Learned estimates of DFT results for possibly hypothetical materials (not calculations)

ML-r2SCAN run on K3La(PO4)2 [#147] finished: valence-band hole effective mass = 12.1 m0
ML-r2SCAN+rVV10 run on Cs2KTbCl6 [#8] finished: valence-band hole effective mass = 5.4 m0
ML-r2SCAN run on Sr3MoN4 [#15] finished: valence-band hole effective mass = 6.3 m0
ML-r2SCAN+rVV10 run on Si14H18O2 [#2] finished: valence-band hole effective mass = 2.03 m0
ML-r2SCAN run on K2ZnSb(SH)S3 [#2] finished: valence-band hole effective mass = 2.83 m0
ML-r2SCAN+rVV10 run on C5H8FNO2 [#19] finished: valence-band hole effective mass = 10.8 m0
ML-r2SCAN+U+rVV10 run on LiCa2Mg12Ni4AlO20 [#2] finished: valence-band hole effective mass = 3.7 m0
ML-r2SCAN run on Cs2TiF6 [P-3m1] finished: valence-band hole effective mass = 21.6 m0
ML-HSE06 run on NaV9Ni3Mo6Se26 [#2] finished: valence-band hole effective mass = 2.80 m0
ML-r2SCAN+rVV10 run on Rb2Ca3H6Se3S7 [#8] finished: valence-band hole effective mass = 2.18 m0
ML-r2SCAN+rVV10 run on Cs2LiGaP2 [#72] finished: valence-band hole effective mass = 1.10 m0
ML-r2SCAN+U run on Sr3CrTi2O9 [#12] finished: valence-band hole effective mass = 3.3 m0
ML-r2SCAN+U run on PaNiAsO6 [#162] finished: valence-band hole effective mass = 2.65 m0
ML-r2SCAN run on Ag4Ta7VF48 [#1] finished: valence-band hole effective mass = 25.0 m0
ML-r2SCAN+U run on RaCo2(PO4)2 [Cm] finished: valence-band hole effective mass = 10.4 m0
ML-r2SCAN+rVV10 run on TlCuI6 [#2] finished: valence-band hole effective mass = 1.03 m0
ML-r2SCAN+U+rVV10 run on MgMnI3Br [#1] finished: valence-band hole effective mass = 1.86 m0
ML-r2SCAN run on ordered AgGa0.5Al0.5Se2 [#82] finished: valence-band hole effective mass = 0.89 m0
ML-HSE06+SOC run on BaCaMgTe3 [#62] finished: valence-band hole effective mass = 0.69 m0
ML-r2SCAN+rVV10 run on KRbHg3Br4Cl4 [#51] finished: valence-band hole effective mass = 2.14 m0
ML-r2SCAN+rVV10 run on RbCaSbBr6 [P312] finished: valence-band hole effective mass = 10.3 m0
ML-r2SCAN run on K2As3O5Cl7 [#15] finished: valence-band hole effective mass = 9.6 m0
ML-r2SCAN+rVV10 run on C24H34Ta4O6 [P-1] finished: valence-band hole effective mass = 11.6 m0
ML-r2SCAN run on KBS4O12Cl4 [#9] finished: valence-band hole effective mass = 27.2 m0
ML-r2SCAN+U run on NiWO4 [P312] finished: valence-band hole effective mass = 3.4 m0
ML-r2SCAN run on BaPdF4 [#140] finished: valence-band hole effective mass = 13.3 m0
ML-r2SCAN+U run on Li2ZnMn3O8 [#198] finished: valence-band hole effective mass = 10.2 m0
ML-r2SCAN run on Lu2(SeO3)3·3H2O [R3c] finished: valence-band hole effective mass = 11.2 m0
ML-r2SCAN+rVV10 run on ZnTcO3F3 [#5] finished: valence-band hole effective mass = 6.8 m0
ML-r2SCAN+U+rVV10 run on Fe2VI8 [#12] finished: valence-band hole effective mass = 5.7 m0
ML-r2SCAN+rVV10 run on K2ThTl2SnCl12 [#7] finished: valence-band hole effective mass = 4.4 m0
ML-r2SCAN+rVV10 run on CaAg2HfSe4 [#46] finished: valence-band hole effective mass = 0.47 m0